ML-r2SCAN shifted to the HSE06 gap predicts that HfCO4 in #19 has a predicted onset energy in excess of the band gap E_g of 0.115 eV.
ML-DFT (r2SCAN) predicts that Y6Au5Zn in #65 has a universal anisotropic index of 0.056.
ML-r2SCAN+rVV10 predicts that AgMnSe2 in #115 has a phonon free energy F_ph(200 K) of -14.0 meV per atom.
ML-DFT (r2SCAN) predicts that Sr3Ca3As4P2O21 in #14 has a net magnetic moment μ of 0.000 μB per atom.
ML-DFT (r2SCAN) gives Ca15Ga4Au21 in #122 a −ε_1/ε_2 at 633 nm of 0.57.
ML-DFT (r2SCAN) gives a neutral S vacancy in AlPS4 in I-4 (S-rich) a Δμ_tot of 0.02 Bohr magnetons.
ML-DFT (r2SCAN) gives Cu2SrSiS4 in #121 a stabilisation energy of the hole polaron of 41 meV.
ML-DFT (r2SCAN) predicts that SrMg2In4Rh in #166 has a reflectivity at the bottom of the spectral dip of 56.6 %.